{"compound": "Y₂MgAl₃PdPt", "space_group": "Pbam, No. 55", "method": "ML-r2SCAN", "ε2^inter(0.75 eV)": 39.4}